Machine-learning estimates, not calculations

ML-predicted HSE06 hybrid DFT predicts that interstitial chromium next to substitutional niobium on the hafnium site in monoclinic HfO2 (remark: shallow levels aren't counted) has a (3+/2+) CTL above the VBM of 2.62 eV.

estimated r2SCAN meta-GGA predicts that N migration by the interstitial mechanism in ZnO (space group P63mc) (wurtzite, charge -1) has a migration barrier of 1.59 eV.